Surrogate-model predictions

hcp Os (0001) on monoclinic ZnSiO₃ (100); estimated r2SCAN+rVV10 (remark: this method failed a lab check: work of separation); work of separation per unit area: 1.35 J m-2
cubic ScB₁₂ (110) on CsCl-type TlCl (110); estimated r2SCAN+rVV10 (remark: this method failed a lab check: work of separation); work of separation per unit area: 1.19 J m-2
trigonal Ag₂F (01-11) on rhombohedral BaNiF₆ (11-20); estimated r2SCAN+rVV10 (remark: this method failed a lab check: work of separation); work of separation per unit area: 1.02 J m-2
hexagonal ScTe (10-13) on rhombohedral RbErS₂ (0001); estimated r2SCAN+rVV10 (remark: this method failed a lab check: work of separation); work of separation per unit area: 0.42 J m-2
cubic TiN (100) on orthorhombic SrH₂ (100); estimated r2SCAN+rVV10 (remark: this method failed a lab check: work of separation); work of separation per unit area: 0.99 J m-2
F-43m ScAuSn(100) on R-3m CuAlO2(01-12); estimated r2SCAN+rVV10; work of separation per unit area: 1.05 J m-2
β′-NbRu (101) on α-SnWO₄ (010); estimated r2SCAN+rVV10 (remark: this method failed a lab check: work of separation); work of separation per unit area: 1.82 J m-2
L10 NbIr (101) on orthorhombic Y₃Ge₅ (001); estimated r2SCAN+rVV10; work of separation per unit area: 3.18 J m-2